# Values estimated by a neural network for materials that may not exist (not calculations)

Within ML-r2SCAN+rVV10, amorphous Ge30Sb20Se37Te13 (remark: a learned potential made the glass) is found to have a mass density ρ_m of 5.18 g cm⁻³.